Estimates for ideal, clean interfaces

| formula | method | remark | work of separation [J/m²] |
|---|---|---|---|
| I41/a BaAu2O4(100) on Ibam Ba2ZnAs2(010) | ML-predicted r2SCAN+rVV10 | - | 1.8 |
| nickel (001)/wurtzite-type aluminum nitride (11$\bar{2}$0) interface | ML-predicted r2SCAN+rVV10 | this method failed its lab check | 2.5 |